Estimates for ideal, clean interfaces

Within ML-estimated r²SCAN+rVV10, Pm-3m ZrRh3(111) on Pnma SnSe(100) (remark: this method failed a lab check: work of separation) is found to have a W_sep of 2 J m⁻².